Predictions of a model fitted to DFT for known or invented materials:

We ran ML-r²SCAN with HSE06 band edges on an Ac vacancy defect in TlAc2PuO8 (P2/m, #10) (remark: further charges may be stable) and found that its (+/0) thermodynamic transition level below the conduction band edge is 1.6 eV.

We ran ML-hybrid DFT (HSE06) on a substitutional Br impurity at the O site in AgCuO2 (C2/m, #12) (remark: further charges may be stable) and found that its (+/0) thermodynamic transition level below the conduction band edge is 0.4 eV.

We ran ML-r²SCAN with HSE06 band edges on a Gd vacancy defect in Ca2Gd3Bi3TeO13 (C2/m, #12) (remark: further charges may be stable) and found that its (+/0) thermodynamic transition level below the conduction band edge is 2.6 eV.

We ran ML-r²SCAN with HSE06 band edges on La vacancy in RaLaYIn2O7 (P42/mnm) (remark: further charges may be stable) and found that its (+/0) thermodynamic transition level below the conduction band edge is 3.4 eV.